Estimates, from a fitted model

# ML-estimated bulk modulus [gigapascals]; ML-estimated formation enthalpy [eV atom⁻¹]
EuMoO$_{4}$ 89, -2.76
Mo3Rh 278, -0.04
MnNiO$_{2}$ 165, -1.66
SiRu$_{7}$O$_{16}$ 259, -1.33
DyRh4P12 166, -0.71
LiGaTe3Se11 23.9, -0.26
Nd$_{2}$Zn$_{4}$N$_{6}$C 119, -0.68
Ca$_{3}$SnSe 43.7, -1.28
TiTaAlSe 135, -0.71
BaAl$_{4}$O$_{7}$ 110, -3.47
CePt$_{2}$Ge$_{2}$ 133, -0.93
Pd$_{2}$Mo$_{3}$C 289, -0.10
Pb$_{0.5}$Cd$_{0.5}$Te 26.1, -0.38
NaAsS 21.0, -0.73
cubic MgS$_{0.9}$Se$_{0.1}$ (F$\bar{4}$3m) 74, -1.72
orthorhombic Pr$_{3}$Ni (Pnma) 35.6, -0.21